Formula  Symmetry  Functional  Transverse sound speed [km/s]
Sr5Au4  C2/m  ML-DFT-r2SCAN  1.39
tetragonal La$_{7}$Mg$_{7}$V$_{7}$Ga$_{3}$Ag$_{14}$  P4/mmm, No. 123  ML-DFT-r2SCAN  2.13
rhombohedral manganese chromium bismuth telluride (Mn$_{3}$Cr$_{3}$Bi$_{12}$Te$_{2}$)  R-3m, No. 166  ML-DFT-r2SCAN  1.38
tetragonal intermetallic VPt$_{14}$Zn  P4/mmm, No. 123  ML-DFT-r2SCAN  1.99
orthorhombic intermetallic V$_{3}$Pd$_{13}$  Amm2, No. 38  ML-DFT-r2SCAN  2.43
tetragonal intermetallic Ni$_{2}$RuGa$_{3}$  P4/mmm, No. 123  ML-DFT-r2SCAN  2.90
orthorhombic intermetallic Sn$_{7}$Ga  Cmcm, No. 63  ML-DFT-r2SCAN  1.79
rhombohedral magnesium platinum phosphide (Mg$_{3}$Pt$_{3}$P)  R-3m, No. 166  ML-DFT-r2SCAN  2.14
trigonal intermetallic V$_{2}$Mn$_{4}$Ga$_{3}$  P-3m1, No. 164  ML-DFT-r2SCAN  2.76
orthorhombic holmium platinum silicide (HoPtSi)  Pnma, No. 62  ML-DFT-r2SCAN  2.45
La3Rh7Pd2  R-3m  ML-DFT-r2SCAN  2.14
orthorhombic intermetallic Sr$_{3}$MnNi$_{12}$  Pmmm, No. 47  ML-DFT-r2SCAN  2.63
orthorhombic intermetallic Sr$_{3}$Nb$_{11}$  Immm, No. 71  ML-DFT-r2SCAN  2.07
Y3Be3Rh2Co  P-62m  ML-DFT-r2SCAN  2.51
orthorhombic intermetallic HfWMn  Imma, No. 74  ML-DFT-r2SCAN  2.51
ZnInF5  C2/c  ML-DFT-r2SCAN  2.64